Values estimated by a neural network for known or invented materials.

compound & symmetry & case & method & energy of formation [eV] \\
\hline
SnCdAg2TeSe3 & #8 & neutral vacant Ag site (VAg), Ag-rich limit & ML-DFT (r2SCAN) & 0.38 \\
TiTaSnC (titanium tantalum tin carbide) & #187 & neutral vacant C site (VC), C-rich limit & ML-DFT (r2SCAN) & 2.58 \\
Ta2FeB2 (tantalum iron boride) & #127 & neutral vacant Fe site (VFe), Fe-rich limit & ML-DFT (r2SCAN) & 2.24 \\
ordered Sc3GeTe1.5S0.5 & #12 & neutral vacant Sc site (VSc), Sc-rich limit & ML-DFT (r2SCAN) & 2.11 \\
LiLa3Mg2Ag3As6 & P31m & neutral Mg vacancy, Mg-rich & ML-DFT (r2SCAN) & 3.18 \\
Li2ZnGa & P-43m & neutral Zn vacancy, Zn-rich & ML-DFT (r2SCAN) & 0.93 \\
Fr2FeS2 (francium iron sulfide) & #72 & neutral vacant S site (VS), S-rich limit & ML-DFT (r2SCAN) & 4.10 \\
K3Rh2IrSe6 (potassium rhodium iridium selenide) & #12 & neutral vacant Ir site (VIr), Ir-rich limit & ML-DFT (r2SCAN) & 2.36 \\
Zr-Ti-Cr compound ZrTi2Cr6 & #191 & neutral vacant Cr site (VCr), Cr-rich limit & ML-DFT (r2SCAN) & 1.72 \\
MgZn3Se4 & P-43m & neutral Se vacancy, Se-rich & ML-DFT (r2SCAN) & 4.00 \\
PtGeAsTe & #160 & neutral vacant Ge site (VGe), Ge-rich limit & ML-r2SCAN+rVV10 & 1.20 \\
columbite cadmium metaniobate & - & neutral vacant O site (VO), O-rich limit & ML-DFT (r2SCAN) & 5.05 \\
CsBa3Ti6O19 & R3 & neutral O vacancy, O-rich & ML-DFT (r2SCAN) & -0.60 \\
Y3SnN & C222 & neutral N vacancy, N-rich & ML-DFT (r2SCAN) & 4.28 \\
CaSm2CuPClO7 & P-1 & neutral O vacancy, O-rich & ML-DFT (r2SCAN) & 4.18 \\
Bi3Co16Al12Na2P & #123 & neutral vacant Bi site (VBi), Bi-rich limit & ML-r2SCAN+rVV10 & 0.98 \\
CoNiGe & Pnma & neutral Ni vacancy, Ni-rich & ML-DFT (r2SCAN) & 0.61 \\
Sr2Cu2FeO2S2 & I4/mmm & neutral S vacancy, S-rich & ML-DFT (r2SCAN) & 3.27 \\
Cd4SiTe6 & Cc & neutral Cd vacancy, Cd-rich & ML-r2SCAN+rVV10 & 1.98 \\
NiZr2F10 (nickel zirconium fluoride) & #15 & neutral vacant F site (VF), F-rich limit & ML-DFT (r2SCAN) & 5.66 \\
KEr2Cu3Se5 (potassium erbium copper selenide) & #63 & neutral vacant Cu site (VCu), Cu-rich limit & ML-DFT (r2SCAN) & 0.07 \\
La2HfO5 (lanthanum hafnium oxide) & #62 & neutral vacant O site (VO), O-rich limit & ML-DFT (r2SCAN) & 6.39 \\
LaYCrO6 (lanthanum yttrium chromium oxide) & #2 & neutral vacant O site (VO), O-rich limit & ML-DFT (r2SCAN) & 2.60 \\
Ba3Ge2Al6O16 & #2 & neutral vacant O site (VO), O-rich limit & ML-DFT (r2SCAN) & 4.11 \\